Values estimated by a neural network for materials that may not exist (not simulated directly):

At the ML-r²SCAN level, Y3Ru2Ge4 [C2/m] shows a shear modulus G of 55 GPa. At the ML-HSE06 with spin–orbit coupling level, InAs/In₀.₂₅Al₀.₇₅Sb, strained to InP (001) (remark: this method failed a lab check) shows a valence band offset E_v(InAs) − E_v(In₀.₂₅Al₀.₇₅Sb) of -0.51 eV.